{"compound": "NiMgP4O12", "space_group": "C2/c", "method": "ML-HSE06", "electronic dielectric constant": 2.56}
{"compound": "F dissolved in Ir at 600 K", "method": "ML-r2SCAN", "grain boundary segregation free energy [eV]": -1.54}
{"compound": "W(110) on ZrO2-ended BaZrO3(001) (cubic perovskite structure)", "method": "ML-r2SCAN+rVV10", "remark": "this method failed a lab check", "work of separation [J/m²]": 1.68}
{"compound": "Zn7CdP16", "space_group": "Pc", "method": "ML-r2SCAN+rVV10", "effective mass of electrons [m0]": 0.70}
{"compound": "Nb2MoO8", "space_group": "P1", "system": "N on O's site, in the growth that favours it most", "method": "ML-r2SCAN with HSE06 band edges", "remark": "further charges may be stable", "formation energy with the Fermi level at midgap [eV]": 3.95}
{"compound": "LiAsO3", "space_group": "P21/c", "method": "ML-r2SCAN", "κ_L (avg., isotopically pure, 300 K, r2SCAN-BTE) [W/m-K]": 2.35}
{"compound": "Ni3Ga2Si", "space_group": "R-3m", "method": "ML-r2SCAN", "K_0 [GPa]": 174}
{"compound": "Hf-Ta-O glass (cation ratio Hf:Ta = 58:42)", "method": "ML-r2SCAN+rVV10", "remark": "a learned potential made the glass", "elastic modulus (E) [GPa]": 125}
{"compound": "ZnSrAsH", "space_group": "P3m1", "method": "ML-r2SCAN", "predicted E_g [eV]": 1.68}
{"compound": "rhombohedral CaCN2 (01-12) deposited on rhombohedral Sb2TeSe2 (0001)", "method": "ML-r2SCAN+rVV10 with HSE06 band edges", "hole barrier from CaCN2 into Sb2TeSe2 [eV]": -0.53}
{"compound": "AgPdSc2", "space_group": "Fm-3m", "system": "(111) surface plane", "method": "ML-r2SCAN", "E_vac − E_F [eV]": 3.20}
{"compound": "AuVMg4", "space_group": "C2/c", "method": "ML-r2SCAN", "formation enthalpy [eV per atom]": -0.12}
{"compound": "Na2Sb2TeSeS2", "space_group": "P1", "system": "(201) surface plane, from the bulk band edges", "method": "ML-r2SCAN+rVV10", "ionization potential [eV]": 4.86}
{"compound": "R-3m KYS2(10-14) on Imma Zn2SnO4(010) [spinel (110)]", "method": "ML-r2SCAN+rVV10 with HSE06 band edges", "hole barrier from KYS2 into Zn2SnO4 [eV]": 1.03}
{"compound": "IrCrFe2", "space_group": "P42/mmc", "system": "(201) surface plane", "method": "ML-r2SCAN", "surface energy [J/m²]": 2.41}
{"compound": "Au8Bi9Sn14Ba4", "space_group": "C2/m", "method": "ML-HSE06", "predicted E_g [eV]": 0.00}
{"compound": "RuHfSr2O6", "space_group": "I4/m", "system": "Ru and Hf on each other's sites, charge: 0", "method": "ML-r2SCAN", "energy required to interchange two atoms on nearby lattice sites [eV]": 0.71}
{"compound": "Au (001)/scheelite-structured BaWO4 (101) interface", "method": "ML-r2SCAN+rVV10 with HSE06 band edges", "E_c − E_F at the interface [eV]": 3.65}
{"compound": "Au dissolved in Cu at 500 K", "method": "ML-r2SCAN", "grain boundary segregation free energy [eV]": -0.33}
{"compound": "Pt3Sn (111)/β-YF3-structured YF3 (111) interface", "method": "ML-r2SCAN+rVV10", "remark": "this method failed a lab check", "work of separation [J/m²]": 0.56}
{"compound": "Cu2PdMg8", "space_group": "Immm", "system": "(100) surface plane", "method": "an ML model of the study of adsorption in HSE06 (starting from r2SCAN's structures)", "energy of sulfur adsorption with the Heyd–Scuseria–Ernzerhof (HSE06) functional [eV]": -2.20}
{"compound": "C32H28N6NiO4", "space_group": "Pnnm", "method": "ML-HSE06", "predicted E_g [eV]": 3.37}
{"compound": "MgCd2Se2S", "space_group": "Cmc21", "system": "F on S's site, in the growth that favours it most", "method": "ML-r2SCAN+rVV10 with HSE06 band edges", "remark": "further charges may be stable", "formation energy with the Fermi level at midgap [eV]": 0.99}
{"compound": "Pu2MoO6", "space_group": "C2/m", "system": "(110) surface, from the bulk band edges", "method": "ML-r2SCAN", "ionization potential [eV]": 4.46}